Machine-learning estimates, not calculations

BaF2(111) with an Y(0001) overlayer was studied in estimated r2SCAN+rVV10 (remark: this method failed a lab check: a work of adhesion's change between two substrates), where its interfacial work of separation equals 0.9 J m-2.

Within estimated r2SCAN+rVV10, a β-K2SO4(100)/orthorhombic Sr2Ge(010) junction is found to have an interfacial work of separation of 0.7 J m-2.

Within estimated r2SCAN+rVV10, a MAX-phase Ti2AlN(0001)/α-Pt2Si(112) junction is found to have an interfacial work of separation of 4.7 J m-2.

a cubic RhSi(100)/rhombohedral KLaTe2(10-14) junction was studied in estimated r2SCAN+rVV10 (remark: this method failed a lab check: work of separation), where its interfacial work of separation equals 1.2 J m-2.

SnO2(101) with a Ti(0001) overlayer was studied in estimated r2SCAN+rVV10 (remark: this method failed a lab check: a work of adhesion's change between two substrates), where its interfacial work of separation equals 7.1 J m-2.

an orthorhombic PtSi(100)/cubic SrS(100) junction was studied in estimated r2SCAN+rVV10 (remark: this method failed a lab check: work of separation), where its interfacial work of separation equals 0.9 J m-2.

a post-perovskite CaPtO3(010)/tetragonal ZrO2(101) junction was studied in estimated r2SCAN+rVV10, where its interfacial work of separation equals 1.4 J m-2.

Within estimated r2SCAN+rVV10, a perovskite CaSnO3(001)/orthorhombic LaScO3(100) junction is found to have an interfacial work of separation of 3 J m-2.

a cubic Rb2O(110)/trigonal SnSe2(0001) junction was studied in estimated r2SCAN+rVV10, where its interfacial work of separation equals 0.6 J m-2.

MgO(110) with a Sr(001) overlayer was studied in estimated r2SCAN+rVV10 (remark: this method failed a lab check: a work of adhesion's change between two substrates), where its interfacial work of separation equals 1.5 J m-2.

a bcc Mo(111)/tetragonal Ir3Si(110) junction was studied in estimated r2SCAN+rVV10, where its interfacial work of separation equals 5.8 J m-2.

PtSi(111) with a CuZn(110) overlayer was studied in estimated r2SCAN+rVV10 (remark: this method has passed no lab check, and failed one on pairs that react), where its interfacial work of separation equals 2.5 J m-2.

Pm-3m RuAl(111) on P-3m1 HfS2(0001) was studied in estimated r2SCAN+rVV10 (remark: this method failed a lab check: work of separation), where its interfacial work of separation equals 1.8 J m-2.

Within estimated r2SCAN+rVV10, a hexagonal MoC(11-20)/η′-Cu6Sn5(001) junction is found to have an interfacial work of separation of 2.8 J m-2.

Within estimated r2SCAN+rVV10, a cubic V3Ge(100)/orthorhombic Pt2Ge3(201) junction is found to have an interfacial work of separation of 3.3 J m-2.

a monoclinic LaNbO4(22-1)/tetragonal TeO2(110) junction was studied in estimated r2SCAN+rVV10, where its interfacial work of separation equals 1.1 J m-2.

Within estimated r2SCAN+rVV10, Pm-3m BaSnO3(100) on I-42d AgGaS2(101) is found to have an interfacial work of separation of 1.1 J m-2.

Within estimated r2SCAN+rVV10, a rhombohedral Ni3S2(10-11)/orthorhombic Mo2C(101) junction is found to have an interfacial work of separation of 2.6 J m-2.

Within estimated r2SCAN+rVV10, P6222 TaGe2(10-11) on R-3m KDyS2(10-11) (remark: this method failed a lab check: work of separation) is found to have an interfacial work of separation of 0.9 J m-2.

TiN(001) on Ti-ended CaTiO3(010) (orthorhombic perovskite structure) was studied in estimated r2SCAN+rVV10 (remark: this method failed a lab check: a work of adhesion's change between two substrates), where its interfacial work of separation equals 2.1 J m-2.

Pnma ScAlO3(110) on Pnma SrCaGe(100) was studied in estimated r2SCAN+rVV10, where its interfacial work of separation equals 1.6 J m-2.

Pnma NiGe(001) on P42/mnm MoO2(001) was studied in estimated r2SCAN+rVV10, where its interfacial work of separation equals 1.4 J m-2.

Within estimated r2SCAN+rVV10, a cubic LaB6(111)/orthorhombic CaNb2O4(010) junction (remark: this method failed a lab check: work of separation) is found to have an interfacial work of separation of 1 J m-2.

a B2 VTc(111)/wurtzite-stannite Cu2ZnSiS4(010) junction was studied in estimated r2SCAN+rVV10 (remark: this method failed a lab check: work of separation), where its interfacial work of separation equals 2.2 J m-2.

Within estimated r2SCAN+rVV10, an orthorhombic Cu3Ge(001)/hexagonal Ta2GaC(0001) junction is found to have an interfacial work of separation of 4.1 J m-2.

Within estimated r2SCAN+rVV10, a tetragonal Hf2Si(001)/hexagonal AuSn(10-11) junction is found to have an interfacial work of separation of 3.4 J m-2.

a tetragonal Ta2Si(101)/cubic ScPt3(100) junction was studied in estimated r2SCAN+rVV10, where its interfacial work of separation equals 4.7 J m-2.

Pb(111) on HfO2(001) (baddeleyite structure) was studied in estimated r2SCAN+rVV10 (remark: this method failed a lab check: a work of adhesion's change between two substrates), where its interfacial work of separation equals 0.5 J m-2.

a hexagonal Nb3Te4(10-10)/perovskite GdGaO3(001) junction was studied in estimated r2SCAN+rVV10 (remark: this method failed a lab check: work of separation), where its interfacial work of separation equals 1.3 J m-2.

Within estimated r2SCAN+rVV10, a tetragonal V3B2(201)/trigonal NiTe2(0001) junction is found to have an interfacial work of separation of 2.1 J m-2.

a hexagonal PdTe(0001)/tetragonal BaO2(110) junction was studied in estimated r2SCAN+rVV10 (remark: this method failed a lab check: work of separation), where its interfacial work of separation equals 0.6 J m-2.

Within estimated r2SCAN+rVV10, a cubic Fe(110)/tetragonal MgF2(110) junction (remark: this method failed a lab check: work of separation) is found to have an interfacial work of separation of 0.8 J m-2.